compound & symmetry & case & method & remark & result \\
\hline
hexagonal indium metal & P63/mmc & dilute Ag impurity & ML-DFT-r2SCAN & - & ΔH_sol (elemental solute reference) 0.33 eV \\
Ca2TaV2CoO10 & I41md & - & ML-r2SCAN+U & - & modulus of rigidity 71 GPa \\
tetragonal Ag4P8Si & I41/a & S_P defect & ML-DD-RSH-CAM & further charges may be stable & (0/-) CTL above the VBM 1.35 eV \\
La2O2Te (101) covered by AgAlSe2 (101) & - & - & ML-r2SCAN+rVV10 & this method failed a lab check & work of separation (WoS) 0.72 J/m2 \\
rhombohedral BPS3 & R-3 & - & ML-DFT-HSE06 & - & estimated electronic band gap 2.91 eV \\
rhombohedral tristrontium tungstate & R-3 & Gd_Sr defect & ML-DFT-HSE06 & further charges may be stable; 4f levels left out & (+/0) CTL above the VBM 3.94 eV \\
amorphous As38Al15Sb4Te43 & - & - & an ML model of a learned potential & - & mass density 5.04 g/cm^3 \\
trigonal Cl18CsGeTa6 & P-31c & - & ML-DFT-HSE06 & - & estimated electronic band gap 0.66 eV \\
NaTa0.25Sb0.75O3/Ba0.5Pb0.5TiO3 on PrScO3(001) & - & - & an ML model of a dielectric-dependent hybrid+SOC & this method failed a lab check & valence band lineup (NaTa0.25Sb0.75O3 measured from Ba0.5Pb0.5TiO3) -1.27 eV \\
TbN (100) covered by ErMg (100) & - & - & ML-r2SCAN+rVV10 & this method failed a lab check & work of separation (WoS) 1.73 J/m2 \\
rhombohedral B2Cr2Ti(10-11) slab & R-3m & - & ML-DFT-r2SCAN & - & work function 4.12 eV \\
Ni2Si3 glass & - & - & ML-DFT-r2SCAN & a learned potential made the glass & energy of formation from the elements -0.12 eV per atom \\
Gd2O3 (110) contacted by TaS2 (0001) & - & - & ML-r2SCAN+rVV10 with HSE06 band edges & this method failed a lab check; 4f levels left out & n-SBH 4.23 eV \\
rhombohedral AlCTi2(0001) slab & R3m & - & ML-DFT-r2SCAN & - & r²SCAN ΔE_ads(S) -3.88 eV \\
Cu (111) deposited on Re-terminated ReB2 (0001) & - & - & ML-r2SCAN+rVV10 & this method failed a lab check & interfacial cleavage energy 4.06 J/m2 \\
1L GeSe in contact with ZrSiTe & - & - & ML-r2SCAN+rVV10 & - & Wad (unrelaxed) 0.33 J/m2 \\
Na2LiHo3O6 & P1 & - & ML-DFT-r2SCAN & - & electron effective mass m* 0.52 mₑ \\
cubic NiSbSc & F-43m & C_Sb defect, defect formation energy minimized over growth conditions & ML-r2SCAN with HSE06 band edges & further charges may be stable & defect formation enthalpy with the Fermi energy at midgap 3.85 eV \\
amorphous Hf0.8Mg0.2O1.8 on 4H-SiC & - & - & ML-r2SCAN with hybrid band edges & a learned potential made the glass; this method failed a lab check & conduction band lineup (Hf0.8Mg0.2O1.8 measured from 4H-SiC) 0.90 eV \\
trigonal AgCsF6Ti(0001) slab & P312 & - & ML-DFT-r2SCAN & - & ionization potential (IP) 5.22 eV \\
cubic BeIr2 & Fd-3m & - & ML-DFT-r2SCAN & - & estimated electronic band gap 0.00 eV \\
hexagonal Ni2Ti3Zn3 & P-62m & - & ML-DFT-r2SCAN & - & B0 135 GPa \\
monoclinic Cr2Cu3Fe3O24S4 & P21/m & - & ML-DFT-HSE06 & - & ion-clamped dielectric constant 3.75 \\
amorphous Ta47Ti31Si22 oxide & - & - & ML-DFT-r2SCAN & a learned potential made the glass & form. energy -2.89 eV per atom \\
Zn3SeTe2 & Cc & - & ML-DFT-HSE06 & - & ion-clamped dielectric constant 7.04 \\
orthorhombic AgIn6Y & Cmmm & - & ML-DFT-r2SCAN & - & ΔHf -0.21 eV per atom \\
monoclinic CdC2N2H10Br4 & P21/c & - & ML-r2SCAN+D4 & - & estimated electronic band gap 3.23 eV \\
monolayer InSe on Tl(0001) & - & - & ML-r2SCAN+rVV10 with HSE06 band edges & this method failed a lab check & n-SBH 0.04 eV \\
trigonal HNSc2 & P3m1 & - & ML-DFT-r2SCAN & - & intrinsic resistivity at 300 K 25.2 μΩ cm \\
PbSnO3–CaSn0.5Hf0.5O3 heterointerface (substrate: LaAl0.75In0.25O3(001)) & - & - & an ML model of a dielectric-dependent hybrid+SOC & this method failed a lab check & conduction band lineup (CaHf0.5Sn0.5O3 measured from PbSnO3) 2.57 eV \\
rhombohedral Au4ScYZn2 & R-3m & - & ML-DFT-r2SCAN & - & intraband plasma frequency 5.53 eV \\
GeSeS glass (atomic ratio Ge:Se:S = 40:29:31) & - & - & ML-r2SCAN+rVV10 & a learned potential made the glass & energy of formation from the elements -0.21 eV per atom \\